Machine-learning estimates, not calculations

Ag3Sn(100)/Cu3Ge(100)
functional: ML-r2SCAN+rVV10
work of separation: 1.92 J/m²

GdAlO3(001)/Lu2Sn2O7(110)
functional: ML-r2SCAN+rVV10
work of separation: 1.43 J/m²

Mo2GaC(0001)/TaC(100)
functional: ML-r2SCAN+rVV10
work of separation: 3.81 J/m²

fluorite-type CdF2(111)/AgMg(110) interface
functional: ML-r2SCAN+rVV10
remark: this method failed a lab check: a work of adhesion's change between two substrates
work of separation: 1.51 J/m²

R-3 ZnTiO3(0001) on F-43m BN(111)B
functional: ML-r2SCAN+rVV10
work of separation: 2.68 J/m²

PtSe2(0001)/4H SiC(0001)B
functional: ML-r2SCAN+rVV10
remark: this method failed a lab check: work of separation
work of separation: 0.77 J/m²

ScPd3(100)/SrMg2Sb2(0001)
functional: ML-r2SCAN+rVV10
remark: this method failed a lab check: work of separation
work of separation: 1.97 J/m²

Pt(111)/AlF3(10-14)
functional: ML-r2SCAN+rVV10
remark: this method failed a lab check: work of separation
work of separation: 0.5 J/m²

K(110)/As(0001)
functional: ML-r2SCAN+rVV10
work of separation: 0.65 J/m²

Ti(0001)/ZrGeO4(001)
functional: ML-r2SCAN+rVV10
remark: this method failed a lab check: work of separation
work of separation: 4.12 J/m²

K2SnCl6(110)/Bi2S3(100)
functional: ML-r2SCAN+rVV10
work of separation: 0.2 J/m²

MgF2(110)/ZnSnSb2(100)
functional: ML-r2SCAN+rVV10
work of separation: 0.23 J/m²

TiGe2(010)/RbNdSe2(0001)
functional: ML-r2SCAN+rVV10
remark: this method failed a lab check: work of separation
work of separation: 0.35 J/m²

Fm-3m BaO(100) on Pm-3m KZnF3(110)
functional: ML-r2SCAN+rVV10
work of separation: 0.44 J/m²

I-43d Cu15Si4(110) on Pm-3m RbAu(110)
functional: ML-r2SCAN+rVV10
remark: this method failed a lab check: work of separation
work of separation: 1.3 J/m²

Cu3Al(001)/LiPd(0001)
functional: ML-r2SCAN+rVV10
work of separation: 3.01 J/m²

Pm-3m NbO(100) on I4/mcm Ta2Si(101)
functional: ML-r2SCAN+rVV10
work of separation: 4.14 J/m²

Si(111)/Li2S(111)
functional: ML-r2SCAN+rVV10
work of separation: 0.5 J/m²

AlAs(110)/Se(10-10)
functional: ML-r2SCAN+rVV10
work of separation: 0.52 J/m²

CoPt(001)/BaAg5(10-10)
functional: ML-r2SCAN+rVV10
work of separation: 2.66 J/m²

CuPd(110) on Al-ended Ti2AlC(0001) (211 MAX structure)
functional: ML-r2SCAN+rVV10
remark: this method has passed no lab check, and failed one on pairs that react
work of separation: 4 J/m²

P41212 TeO2(110) on Im-3 IrAs3(110)
functional: ML-r2SCAN+rVV10
work of separation: 1.14 J/m²

Ru5Si3(110)/SnTe(110)
functional: ML-r2SCAN+rVV10
remark: this method failed a lab check: work of separation
work of separation: 2.28 J/m²

Ni3Si(100)/Zr2Si(001)
functional: ML-r2SCAN+rVV10
work of separation: 4.62 J/m²

TaB2(0001)/Ca(111)
functional: ML-r2SCAN+rVV10
work of separation: 2.97 J/m²

scheelite-type HfGeO4(112)/Al(001) interface
functional: ML-r2SCAN+rVV10
remark: this method failed a lab check: a work of adhesion's change between two substrates
work of separation: 1.95 J/m²

Na(100)/Ti3InN(100)
functional: ML-r2SCAN+rVV10
work of separation: 0.86 J/m²

P42/ncm AuI(001) on I-42m Ag2BaGeS4(001)
functional: ML-r2SCAN+rVV10
work of separation: 0.24 J/m²

Ti3AlN(110)/β-W(110)
functional: ML-r2SCAN+rVV10
work of separation: 5.31 J/m²

WN(0001)/monoclinic MoO2(010)
functional: ML-r2SCAN+rVV10
work of separation: 4.29 J/m²

Re(10-10)/Pd2Si(10-10)
functional: ML-r2SCAN+rVV10
work of separation: 4.24 J/m²

Pb2OClF(001)/Cu2ZnGeSe4(101)
functional: ML-r2SCAN+rVV10
work of separation: 0.84 J/m²